Learned estimates of DFT results for real and hypothetical materials (not simulated directly)

ML-r2SCAN+U predicts that ErCrO3 in Pnma (at 300 K) has a four phonon percent of heat carrying phonons scattering of 7.0.
ML-r2SCAN+rVV10 gives La3TmS6 in Cmc21 (at 300 K) a four phonon percent of heat carrying phonons scattering of 4.60.
ML-r2SCAN+rVV10 gives AsAu2SbSe4 in P1 (at 300 K) a four phonon percent of heat carrying phonons scattering of 16.4.
ML-DFT (r2SCAN) gives MgAlN2 in C2/m (at 300 K) a four phonon percent of heat carrying phonons scattering of 3.75.
ML-r2SCAN+rVV10 gives CuLa3S7Si in P63 (at 300 K) a four phonon percent of heat carrying phonons scattering of 4.85.
ML-DFT (r2SCAN) predicts that Li2O7SbY in Imma (at 300 K) has a four phonon percent of heat carrying phonons scattering of 15.0.
ML-DFT (r2SCAN) predicts that BiLi5O in P21 (at 300 K) has a four phonon percent of heat carrying phonons scattering of 12.4.
ML-DFT (r2SCAN) predicts that AsCdNa in P4/nmm (at 300 K) has a four phonon percent of heat carrying phonons scattering of 13.7.
ML-DFT (r2SCAN) predicts that strontium monoselenide in F-43m (at 300 K) has a four phonon percent of heat carrying phonons scattering of 13.6.
ML-DFT (r2SCAN) gives BaO3Zn2 in Immm (at 300 K) a four phonon percent of heat carrying phonons scattering of 9.2.
ML-DFT (r2SCAN) predicts that AuBaFS in Cmme (at 300 K) has a four phonon percent of heat carrying phonons scattering of 14.6.
ML-r2SCAN+rVV10 predicts that GeLi2MgTe4 in I-42m (at 300 K) has a four phonon percent of heat carrying phonons scattering of 17.5.
ML-r2SCAN+U predicts that Ca3Cu8O11 in Pmmn (at 300 K) has a four phonon percent of heat carrying phonons scattering of 8.7.
ML-r2SCAN+rVV10 predicts that Mg4Ni3PtTe10 in Amm2 (at 300 K) has a four phonon percent of heat carrying phonons scattering of 11.0.
ML-DFT (r2SCAN) predicts that C2BrClF6 in P1 (at 300 K) has a four phonon percent of heat carrying phonons scattering of 33.4.
ML-DFT (r2SCAN) gives Ge5Si in Pbam (at 300 K) a four phonon percent of heat carrying phonons scattering of 7.4.